{"formula": "lithium technetium fluoride (LiTcF₆)", "sg": "P3̄1c, no. 163", "xc": "ML-HSE06", "predicted band gap [eV]": 1.91}
{"formula": "Cu₂CdSi₂P₄", "sg": "I4̄, no. 82", "xc": "ML-HSE06", "predicted band gap [eV]": 1.44}
{"formula": "intermetallic LaMgPd₂", "sg": "Pmmn, no. 59", "xc": "ML-HSE06", "predicted band gap [eV]": 0.00}
{"formula": "CaZr2O5", "sg": "P4/mmm", "xc": "ML-HSE06", "predicted band gap [eV]": 4.36}
{"formula": "niobium oxide (Nb₂O₃)", "sg": "P4, no. 75", "xc": "ML-HSE06", "predicted band gap [eV]": 0.34}
{"formula": "Ba2AgN", "sg": "Cmcm", "xc": "ML-HSE06", "predicted band gap [eV]": 0.00}
{"formula": "intermetallic K₁₂Sn₂₉Pt₃", "sg": "Cmc2₁, no. 36", "xc": "ML-G0W0 with spin-orbit coupling", "predicted band gap [eV]": 0.71}
{"formula": "Be₄Ga₄Ag₂SeS₄O₁₀", "sg": "I4̄2m, no. 121", "xc": "ML-HSE06", "predicted band gap [eV]": 2.35}
{"formula": "Ga₂Ge₃S₂F₁₀", "sg": "Pnnm, no. 58", "xc": "ML-HSE06", "predicted band gap [eV]": 3.90}
{"formula": "C11H9F3N2O3", "sg": "P-1", "xc": "ML-DD-r²SCANH", "predicted band gap [eV]": 5.67}
{"formula": "thallium selenide (Tl₂Se)", "sg": "R3̄m, no. 166", "xc": "ML-HSE06+D3", "predicted band gap [eV]": 0.17}
{"formula": "C₈H₈Cl₂NiN₄", "sg": "I4₁22, no. 98", "xc": "ML-HSE06", "predicted band gap [eV]": 3.90}
{"formula": "Sr₄Ca₂Zn₆Sn₃Pt₆", "sg": "P3̄m1, no. 164", "xc": "ML-HSE06", "predicted band gap [eV]": 0.00}
{"formula": "lithium indium sulfide (LiInS₂)", "sg": "R3̄m, no. 166", "xc": "ML-HSE06", "predicted band gap [eV]": 2.67}
{"formula": "LiSiC₂", "sg": "I4̄m2, no. 119", "xc": "ML-HSE06", "predicted band gap [eV]": 2.14}
{"formula": "Ag₂FeSiSe₄", "sg": "I4̄2m, no. 121", "xc": "ML-GW (G₀W₀@HSE06)", "predicted band gap [eV]": 1.94}
{"formula": "TlV₂Bi₃WO₁₄", "sg": "P312, no. 149", "xc": "ML-HSE06", "predicted band gap [eV]": 2.84}
{"formula": "Ca5GeAs2Se3", "sg": "Pm", "xc": "ML-HSE06", "predicted band gap [eV]": 1.19}
{"formula": "cesium lithium molybdenum bromide (Cs₂LiMoBr₆)", "sg": "Fm3̄m, no. 225", "xc": "ML-HSE06", "predicted band gap [eV]": 3.06}
{"formula": "Eu₂CuScO₃U", "sg": "P4/nmm, no. 129", "xc": "ML-HSE06+D3", "predicted band gap [eV]": 0.00}
{"formula": "Zn2Sc2O5", "sg": "Pca21", "xc": "ML-HSE06", "predicted band gap [eV]": 3.93}
{"formula": "C₁₄H₄₀Si₆", "sg": "P1̄, no. 2", "xc": "ML-HSE06", "predicted band gap [eV]": 6.00}
{"formula": "ordered In₀.₂₅Ga₁.₇₅O₃", "sg": "P1̄, no. 2", "xc": "ML-HSE06", "predicted band gap [eV]": 3.94}
{"formula": "LiAl(CO2)2", "sg": "P21/m", "xc": "ML-DD-r²SCANH with spin-orbit coupling", "predicted band gap [eV]": 6.90}
{"formula": "Ca2FeO3F", "sg": "P4/nmm", "xc": "ML-HSE06", "predicted band gap [eV]": 3.92}
{"formula": "yttrium copper oxide (Y₂Cu₂O₅)", "sg": "C2/m, no. 12", "xc": "ML-HSE06", "predicted band gap [eV]": 3.09}
{"formula": "CaSb2F12", "sg": "R-3", "xc": "ML-HSE06", "predicted band gap [eV]": 7.71}
{"formula": "barium cadmium oxide (BaCd₁₅O₁₆)", "sg": "Im3̄m, no. 229", "xc": "ML-HSE06", "predicted band gap [eV]": 0.86}
{"formula": "sodium mercury chloride (Na₂HgCl₄)", "sg": "Cmmm, no. 65", "xc": "ML-HSE06", "predicted band gap [eV]": 3.85}
{"formula": "yttrium scandium tin nitride (YSc₂SnN)", "sg": "P4/mmm, no. 123", "xc": "ML-HSE06", "predicted band gap [eV]": 0.00}
{"formula": "Zn₄CdHg₂Te₅Se₂", "sg": "P1̄, no. 2", "xc": "ML-HSE06", "predicted band gap [eV]": 1.33}
{"formula": "Mn₂NTe", "sg": "P4/nmm, no. 129", "xc": "ML-HSE06", "predicted band gap [eV]": 0.05}